Crystal & Space group & Functional & Result \\
\hline
R-3m Ba2NF(10-14) on Pm-3m KMnF3(100) & - & ML-r2SCAN+rVV10 with HSE06 band edges & valence offset (film less substrate) 1.85 eV \\
PdCaTeO₆ & P312 & ML-r2SCAN+rVV10 & bulk modulus 116 GPa \\